Machine-learning estimates, not calculations

formula; space group; case; method; binding energy of the pair in charge state 0 [eV]
diamond cubic Si; Fd-3m; single S atom replacing Si directly beside Mn at an interstitial site; ML-predicted HSE06; 1.5